Surrogate-model predictions

Crystal, Functional, Remark, Ideal work of separation (W_sep) [J/m2]
Pm (0001) on top of MoP (0001), estimated r²SCAN+rVV10, -, 3.73
Ti5Si4 (101) on top of TiSe (10-10), estimated r²SCAN+rVV10, -, 2.21
P63/mmc Ta3AlC2(0001) on C2/m Pt3Si(11-1), estimated r²SCAN+rVV10, -, 4.93
Pm-3m ScPd3(111) on P-3m1 MgCl2(0001), estimated r²SCAN+rVV10, this method failed a lab check: work of separation, 0.37